RaNiF4 (Cmc21), (010) surface / ML-r2SCAN+U / ionization energy 7.19 eV
amorphous SiO2/HfO2 with an oxide layer of 75% Nb and 25% In / ML-r²SCAN (remark: a learned potential made the glass; this method failed a lab check; the HfO2 is largely crystalline) / threshold voltage shift -0.177 V
Sn2O(SO4) (P-421c), Cl on O's site / ML-HSE (remark: further charges may be stable) / (+1/0) level relative to the valence band maximum 1.86 eV
amorphous Zn50Sn26In24 oxide / ML-r²SCAN (remark: a learned potential made the glass) / ε(0) 14.9